Estimates, from a fitted model

material=LiBiSO, property=ML-estimated thermal conductivity κ, value=1.41 W/(m K)